V$_{2}$IrSi (P6$_{3}$/mmc, No. 194) by ML-DFT-r2SCAN → bulk modulus 233 GPa